In0.625Al0.25Ga0.125As/InAlP (In fraction 0.5625) heterojunction, coherently strained to (001)-oriented InP; ML-HSE06 + SOC (remark: this method failed a lab check); hole barrier from In0.625Al0.25Ga0.125As into In0.5625Al0.4375P: 0.42 eV
In0.5Ga0.5As/Al0.25Ga0.75P on InP(001); ML-HSE06 + SOC (remark: this method failed a lab check); hole barrier from In0.5Ga0.5As into Al0.25Ga0.75P: 0.18 eV
In0.4375Al0.5625As0.25P0.75/InGaAs (In fraction 0.5625) heterojunction, coherently strained to (001)-oriented InAs; ML-HSE06 + SOC (remark: this method failed a lab check); hole barrier from In0.4375Al0.5625As0.25P0.75 into In0.5625Ga0.4375As: -0.37 eV
InAsSb (Sb fraction 0.0625)/In0.625Al0.3125Ga0.0625As heterojunction, coherently strained to (001)-oriented InAs; ML-HSE06 + SOC (remark: this method failed a lab check); hole barrier from InAs0.9375Sb0.0625 into In0.625Al0.3125Ga0.0625As: 0.13 eV
InAs/In0.6875Al0.25Ga0.0625P0.375Sb0.625 heterojunction, coherently strained to (001)-oriented GaSb; ML-HSE06 + SOC (remark: this method failed a lab check); hole barrier from InAs into In0.6875Al0.25Ga0.0625P0.375Sb0.625: -0.29 eV
GaN/In0.125Al0.3125Ga0.5625N heterojunction, coherently strained to (0001)-oriented ZnO; ML-HSE06 + SOC (remark: this method failed a lab check); hole barrier from GaN into In0.125Al0.3125Ga0.5625N: 0.11 eV
ZnS0.5Te0.5/Si0.65625Ge0.34375 on GaAs(110); ML-HSE06 + SOC (remark: this method failed a lab check); hole barrier from ZnS0.5Te0.5 into Si0.65625Ge0.34375: -0.66 eV
Al0.625Ga0.375As0.375P0.625/Al0.6875Ga0.3125As0.1875P0.8125 heterojunction, coherently strained to (110)-oriented In0.3125Ga0.6875P; ML-HSE06 + SOC (remark: this method failed a lab check); hole barrier from Al0.625Ga0.375As0.375P0.625 into Al0.6875Ga0.3125As0.1875P0.8125: 0.11 eV
GaAs/Al0.75Ga0.25As0.625Sb0.375 heterojunction, coherently strained to (001)-oriented InP; ML-HSE06 + SOC (remark: this method failed a lab check); hole barrier from GaAs into Al0.75Ga0.25As0.625Sb0.375: 0.17 eV
Si0.78125Ge0.21875/Si0.15625Ge0.84375 on Si(001); ML-HSE06 + SOC (remark: this method failed a lab check); hole barrier from Si0.78125Ge0.21875 into Si0.15625Ge0.84375: -0.66 eV
HgZnS (Hg fraction 0.375)/AlAs heterojunction, coherently strained to (001)-oriented GaAs; ML-HSE06 + SOC (remark: this method failed a lab check); hole barrier from Hg0.375Zn0.625S into AlAs: -0.64 eV
In0.5625Al0.4375As/Cd0.8125Mg0.1875S on InP(110); ML-HSE06 + SOC (remark: this method failed a lab check); hole barrier from In0.5625Al0.4375As into Cd0.8125Mg0.1875S: 1.40 eV
Al0.0625Ga0.9375As0.5P0.5/Al0.25Ga0.75As0.625Sb0.375 heterojunction, coherently strained to (001)-oriented GaAs; ML-HSE06 + SOC (remark: this method failed a lab check); hole barrier from Al0.0625Ga0.9375As0.5P0.5 into Al0.25Ga0.75As0.625Sb0.375: -0.62 eV
GaAsP (P fraction 0.8125)/Zn0.875Cd0.125Se0.9375Te0.0625 heterojunction, coherently strained to (001)-oriented GaAs; ML-HSE06 + SOC (remark: this method failed a lab check); hole barrier from GaAs0.1875P0.8125 into Zn0.875Cd0.125Se0.9375Te0.0625: 0.46 eV
Hg0.4375Zn0.25Cd0.3125Te/Cd0.75Mg0.25Se0.0625Te0.9375 heterojunction, coherently strained to (001)-oriented Hg0.6875Cd0.3125Te; ML-HSE06 + SOC (remark: this method failed a lab check); hole barrier from Hg0.4375Zn0.25Cd0.3125Te into Cd0.75Mg0.25Se0.0625Te0.9375: 0.41 eV
GaAs0.3125P0.6875/InP on InP(001); ML-HSE06 + SOC (remark: this method failed a lab check); hole barrier from GaAs0.3125P0.6875 into InP: 0.47 eV
AlAsSb (Sb fraction 0.25)/AlAs heterojunction, coherently strained to (001)-oriented GaAs0.75Sb0.25; ML-HSE06 + SOC (remark: this method failed a lab check); hole barrier from AlAs0.75Sb0.25 into AlAs: 0.34 eV
InAlAs (In fraction 0.9375)/In0.1875Al0.8125As0.75Sb0.25 heterojunction, coherently strained to (001)-oriented InP; ML-HSE06 + SOC (remark: this method failed a lab check); hole barrier from In0.9375Al0.0625As into In0.1875Al0.8125As0.75Sb0.25: 0.20 eV
InAlAs (In fraction 0.3125)/Hg0.25Zn0.625Cd0.125S0.5Te0.5 heterojunction, coherently strained to (001)-oriented GaAs; ML-HSE06 + SOC (remark: this method failed a lab check); hole barrier from In0.3125Al0.6875As into Hg0.25Zn0.625Cd0.125S0.5Te0.5: -0.07 eV
In0.5625Ga0.4375Sb/Al0.5625Ga0.4375As on InP(001); ML-HSE06 + SOC (remark: this method failed a lab check); hole barrier from In0.5625Ga0.4375Sb into Al0.5625Ga0.4375As: 1.19 eV
In0.1875Ga0.8125N/Mg0.375Cd0.0625Zn0.5625O on Al0.1875Ga0.8125N(0001); ML-HSE06 + SOC (remark: this method failed a lab check); hole barrier from In0.1875Ga0.8125N into Mg0.375Cd0.0625Zn0.5625O: 0.44 eV
InAlAs (In fraction 0.6875)/InGaAs (In fraction 0.5) heterojunction, coherently strained to (001)-oriented AlAs0.0625Sb0.9375; ML-HSE06 + SOC (remark: this method failed a lab check); hole barrier from In0.6875Al0.3125As into In0.5Ga0.5As: -0.22 eV
In0.1875Al0.8125As0.4375P0.5625/Zn0.375Cd0.625S on AlAs0.6875P0.3125(001); ML-HSE06 + SOC (remark: this method failed a lab check); hole barrier from In0.1875Al0.8125As0.4375P0.5625 into Zn0.375Cd0.625S: 0.89 eV
In0.125Al0.5625Ga0.3125N/Al0.375Ga0.625N on GaN(0001); ML-HSE06 + SOC (remark: this method failed a lab check); hole barrier from In0.125Al0.5625Ga0.3125N into Al0.375Ga0.625N: 0.02 eV